# Estimates from a network trained on simulations for real and hypothetical materials (not simulated directly)

compound; symmetry; system; functional; remark; result
Cu2HgSiTe3S; #8; P-for-Si substitution, at the chemical potential limit most favorable to the defect; ML-r²SCAN+rVV10 with HSE06 band edges; further charges may be stable; formation energy (E_F = E_g/2) 1.47 eV
Ba2Sr3CaS6 (barium strontium calcium sulfide); #12; interstitial H; an ML model of the study of a defect (r²SCAN, against HSE06's band edges); further charges may be stable; defect formation energy for a midgap Fermi level, minimized over the allowed atomic chemical potentials 1.46 eV
Mg2CdTe3 (magnesium cadmium telluride); #9; Bi-for-Mg substitution, at the chemical potential limit most favorable to the defect; ML-r²SCAN+rVV10 with HSE06 band edges; further charges may be stable; formation energy (E_F = E_g/2) 1.12 eV
Ca2SnGeP4; #82; Y-for-Ca substitution; an ML model of the study of a defect (r²SCAN, against HSE06's band edges); further charges may be stable; defect formation energy for a midgap Fermi level, minimized over the allowed atomic chemical potentials 1.24 eV
Cd8Ni4TeSe7S4; #9; In-for-Cd substitution, at the chemical potential limit most favorable to the defect; ML-r²SCAN+rVV10 with HSE06 band edges; further charges may be stable; formation energy (E_F = E_g/2) 0.05 eV
LaNbO4 (lanthanum niobium oxide); #13; Nb-on-La antisite defect, at the chemical potential limit most favorable to the defect; ML-r²SCAN with HSE06 band edges; further charges may be stable; formation energy (E_F = E_g/2) -0.02 eV
B2Ti4O11; #162; Br-for-O substitution, at the chemical potential limit most favorable to the defect; ML-r²SCAN with HSE06 band edges; further charges may be stable; formation energy (E_F = E_g/2) 1.25 eV
scheelite-type SrZnF4; -; S-for-F substitution, at the chemical potential limit most favorable to the defect; ML-r²SCAN with HSE06 band edges; further charges may be stable; formation energy (E_F = E_g/2) 2.32 eV
Ba2Ge (barium germanide); #62; B-for-Ge substitution, at the chemical potential limit most favorable to the defect; ML-r²SCAN with HSE06 band edges; further charges may be stable; formation energy (E_F = E_g/2) 2.25 eV
AgBS2; I-42d; Si on B's site; an ML model of the study of a defect (r²SCAN, against HSE06's band edges); further charges may be stable; defect formation energy for a midgap Fermi level, minimized over the allowed atomic chemical potentials 1.49 eV
HfZrO4 (hafnium zirconium oxide); #65; Sc-for-Hf substitution, at the chemical potential limit most favorable to the defect; ML-r²SCAN with HSE06 band edges; further charges may be stable; formation energy (E_F = E_g/2) -0.16 eV
Be7Si7B2As16; P-4; interstitial H; an ML model of the study of a defect (r²SCAN, against HSE06's band edges); further charges may be stable; defect formation energy for a midgap Fermi level, minimized over the allowed atomic chemical potentials 2.02 eV